Estimated by a model fitted to DFT

cubic Nb3Pt(110)/D88 pentatitanium trisilicide (10-10) / surrogate r2SCAN+rVV10 / W_sep: 5.36 J/m²
Mo(110) on Si-ended RuSi(111) (caesium chloride structure) / surrogate r2SCAN+rVV10 (remark: this method has passed no lab check, and failed one on pairs that react) / W_sep: 4.26 J/m²
columbite magnesium niobate (100)/orthorhombic silver sulfate (001) / surrogate r2SCAN+rVV10 / W_sep: 1.02 J/m²
CsCl-type YbPd(110)/hexagonal BaAgSb(10-10) / surrogate r2SCAN+rVV10 (remark: this method failed a lab check: work of separation) / W_sep: 1.06 J/m²
Fddd Sc2S3(001) on Fm-3m CaF2(110) / surrogate r2SCAN+rVV10 / W_sep: 0.89 J/m²
monoclinic cobalt monogermanide (001)/tetragonal Ba2Nb5O9(001) / surrogate r2SCAN+rVV10 / W_sep: 2.01 J/m²
cubic HoTl(111)/hexagonal titanium(0001) / surrogate r2SCAN+rVV10 / W_sep: 2.75 J/m²
bcc lithium(100)/cubic TiIr3(100) / surrogate r2SCAN+rVV10 / W_sep: 3.37 J/m²
tetragonal pentamolybdenum trisilicide (101)/orthorhombic platinum tetrafluoride (100) / surrogate r2SCAN+rVV10 (remark: this method failed a lab check: work of separation) / W_sep: 2.77 J/m²
α-MoGe2(001)/6H silicon carbide (0001)B / surrogate r2SCAN+rVV10 (remark: this method failed a lab check: work of separation) / W_sep: 3.49 J/m²
Im-3m Ta(110) on Pm-3m BaZrO3(110) / surrogate r2SCAN+rVV10 (remark: this method failed a lab check: work of separation) / W_sep: 2.02 J/m²
cubic ScPd3(110)/tetragonal zirconium trialuminide (101) / surrogate r2SCAN+rVV10 / W_sep: 4.06 J/m²
Pm-3m RbAu(110) on P-43m Cu3TaTe4(110) / surrogate r2SCAN+rVV10 / W_sep: 1.02 J/m²
hexagonal Ti2AlC(0001)/cubic iridium(110) / surrogate r2SCAN+rVV10 / W_sep: 6.4 J/m²
hexagonal SrPd5(0001)/tetragonal copper dialuminide (110) / surrogate r2SCAN+rVV10 / W_sep: 4.18 J/m²
P-62m CaAgP(0001) on P63mc InN(0001)B / surrogate r2SCAN+rVV10 / W_sep: 1.79 J/m²
cubic LaPt2(110)/cubic BaMoO3(110) / surrogate r2SCAN+rVV10 / W_sep: 1.89 J/m²
cubic LaPd3(111)/cubic LaNi2(111) / surrogate r2SCAN+rVV10 / W_sep: 2.31 J/m²
Im-3m Nb(110) on P4/mcc TaTe4(100) / surrogate r2SCAN+rVV10 / W_sep: 1.79 J/m²
cubic YIr2(110)/β-Ba2TiO4(10-1) / surrogate r2SCAN+rVV10 (remark: this method failed a lab check: work of separation) / W_sep: 1.48 J/m²
I-42m Ag2BaGeS4(110) on P-1 In4Sn3O12(100) / surrogate r2SCAN+rVV10 / W_sep: 1.4 J/m²
orthorhombic indium monosulfide (010)/cubic germanium(111) / surrogate r2SCAN+rVV10 / W_sep: 1.36 J/m²
hexagonal molybdenum monocarbide (11-20)/tetragonal thorium oxytelluride (001) / surrogate r2SCAN+rVV10 (remark: this method failed a lab check: work of separation) / W_sep: 0.94 J/m²
trigonal tantalum hemicarbide (0001)/orthorhombic LaRh(010) / surrogate r2SCAN+rVV10 / W_sep: 2.94 J/m²
orthorhombic Ir3Si4(100)/tetragonal niobium arsenide (101) / surrogate r2SCAN+rVV10 / W_sep: 2.61 J/m²
I4/mmm TiAl3(101) on P42/mnm MgF2(101) / surrogate r2SCAN+rVV10 (remark: this method failed a lab check: work of separation) / W_sep: 0.73 J/m²
tetragonal TiAlN2(001) [rock salt (100)]/cubic ScPt3(100) / surrogate r2SCAN+rVV10 / W_sep: 4.01 J/m²
orthorhombic titanium digermanide (111)/NaCl-type erbium arsenide (100) / surrogate r2SCAN+rVV10 / W_sep: 1.08 J/m²
P212121 KAs(001) on Fd-3m Ge(100) / surrogate r2SCAN+rVV10 / W_sep: 0.72 J/m²
tetragonal Nb4N5(100)/hexagonal scandium monotelluride (10-10) / surrogate r2SCAN+rVV10 / W_sep: 1.14 J/m²
Fm-3m Rh2P(111) on Pm-3m Ni3Si(110) / surrogate r2SCAN+rVV10 / W_sep: 4.21 J/m²
yttrium disilicate (111) (thortveitite structure)/bismuth(0001) interface / surrogate r2SCAN+rVV10 (remark: this method failed a lab check: a work of adhesion's change between two substrates) / W_sep: 0.35 J/m²